Estimates for ideal, clean interfaces

Crystal  Method  Remark  Result
TaRu(101) (P4/mmm) grown on C(110) (Fd-3m)  ML-estimated r2SCAN+rVV10  this method failed a lab check: work of separation  work of separation (WoS) 5.15 J/m2
P213 PdGa(111) on Fm-3m Co2MnSi(111)  ML-estimated r2SCAN+rVV10  -  work of separation (WoS) 4.2 J/m2
Hf3Te2(001) (I4/mmm) grown on BaGeF6(10-10) (R-3m)  ML-estimated r2SCAN+rVV10  this method failed a lab check: work of separation  work of separation (WoS) 0.21 J/m2
TiAl(001) (P4/mmm) grown on ZnS(110) (F-43m)  ML-estimated r2SCAN+rVV10  this method failed a lab check: work of separation  work of separation (WoS) 2.81 J/m2
BaMoO3(100) (Pm-3m) grown on HoHg(110) (Pm-3m)  ML-estimated r2SCAN+rVV10  -  work of separation (WoS) 2.53 J/m2
Ta4AlC3(0001) (P63/mmc) grown on ZnCN2(110) (I-42d)  ML-estimated r2SCAN+rVV10  this method failed a lab check: work of separation  work of separation (WoS) 1.54 J/m2
GdTaO4(001) (P2/c) grown on Al6Ge5(10-11) (R-3c)  ML-estimated r2SCAN+rVV10  -  work of separation (WoS) 1.43 J/m2
HfW2(110) (Fd-3m) grown on Nb3Te4(10-10) (P63/m)  ML-estimated r2SCAN+rVV10  -  work of separation (WoS) 3.13 J/m2
Y2BiO2(001) (I4/mmm) grown on Rb3AuO(100) (Pm-3m)  ML-estimated r2SCAN+rVV10  this method failed a lab check: work of separation  work of separation (WoS) 0.84 J/m2
Pb(001) bonded to MoSi-terminated Mo3Si(001)  ML-estimated r2SCAN+rVV10  this method has passed no lab check, and failed one on pairs that react  interfacial cleavage energy 1.74 J/m2
K2S(110) (Fm-3m) grown on PbSb2O6(10-12) (P-31m)  ML-estimated r2SCAN+rVV10  -  work of separation (WoS) 1.14 J/m2
P63/mmc CrSb(10-10) on P63/mmc Ru(0001)  ML-estimated r2SCAN+rVV10  -  work of separation (WoS) 3.08 J/m2
BaZrN2(001) (P4/nmm) grown on CuGaS2(110) (I-42d)  ML-estimated r2SCAN+rVV10  -  work of separation (WoS) 0.61 J/m2
P6/mmm ZrB2(0001) on P42/mnm MgF2(101)  ML-estimated r2SCAN+rVV10  this method failed a lab check: work of separation  work of separation (WoS) 1.31 J/m2
Pm-3m TbMg(110) on I-4 ZnGa2Se4(100)  ML-estimated r2SCAN+rVV10  this method failed a lab check: work of separation  work of separation (WoS) 1.74 J/m2
Co(10-10) (P63/mmc) grown on Ni(100) (Fm-3m)  ML-estimated r2SCAN+rVV10  -  work of separation (WoS) 4.45 J/m2
P21/m Nb2Se3(10-1) on Pnma ZrPtGe(001)  ML-estimated r2SCAN+rVV10  -  work of separation (WoS) 1.13 J/m2
WTe2(001) (Pmn21) grown on YVO4(100) (I41/amd)  ML-estimated r2SCAN+rVV10  this method failed a lab check: work of separation  work of separation (WoS) 0.34 J/m2
Pt2B(0001) (P63/mmc) grown on ZnO(11-20) (P63mc)  ML-estimated r2SCAN+rVV10  this method failed a lab check: work of separation  work of separation (WoS) 1.76 J/m2
F-43m ZnSe(110) on Pmmm KAuO2(010)  ML-estimated r2SCAN+rVV10  -  work of separation (WoS) 0.32 J/m2
TbTe(100) (Fm-3m) grown on LaMg(100) (Pm-3m)  ML-estimated r2SCAN+rVV10  -  work of separation (WoS) 1.19 J/m2
P63/mmc Hf(10-10) on Pnma TcP3(100)  ML-estimated r2SCAN+rVV10  this method failed a lab check: work of separation  work of separation (WoS) 4.96 J/m2
Pd5B2(100) (C2/c) grown on ZrSe3(001) (P21/m)  ML-estimated r2SCAN+rVV10  this method failed a lab check: work of separation  work of separation (WoS) 1.26 J/m2
RuAl(110) (Pm-3m) grown on Cs2HgO2(101) (I4/mmm)  ML-estimated r2SCAN+rVV10  this method failed a lab check: work of separation  work of separation (WoS) 0.42 J/m2
Cmcm Y3Ge4(001) on F-43m InSb(110)  ML-estimated r2SCAN+rVV10  this method failed a lab check: work of separation  work of separation (WoS) 1.06 J/m2
Ru(10-10) (P63/mmc) grown on PdGe(101) (Pnma)  ML-estimated r2SCAN+rVV10  -  work of separation (WoS) 3.91 J/m2
Pnnm NiSb2(010) on Cmcm YSi(001)  ML-estimated r2SCAN+rVV10  -  work of separation (WoS) 1.42 J/m2
Co(110) (Fm-3m) grown on SrSn(010) (Cmcm)  ML-estimated r2SCAN+rVV10  -  work of separation (WoS) 1.67 J/m2
Ti3AlC2(0001) (P63/mmc) grown on Sc5Ge3(0001) (P63/mcm)  ML-estimated r2SCAN+rVV10  -  work of separation (WoS) 3.41 J/m2
ZrSi(001) (Cmcm) grown on HfSi2(021) (Cmcm)  ML-estimated r2SCAN+rVV10  -  work of separation (WoS) 2.62 J/m2
Ca(111) bonded to diamond-structured C(001)  ML-estimated r2SCAN+rVV10  this method failed its lab check  interfacial cleavage energy 2.74 J/m2
W(111) (Im-3m) grown on V(100) (Im-3m)  ML-estimated r2SCAN+rVV10  -  work of separation (WoS) 5.38 J/m2